# ML estimates

ML-r²SCAN run on orthorhombic LaSn5Au2 (Immm) finished: least unscreened plasma energy over polarisations = 3.9 eV
ML-r²SCAN run on orthorhombic P3Na4Sn4 (Immm) finished: least unscreened plasma energy over polarisations = 1.0 eV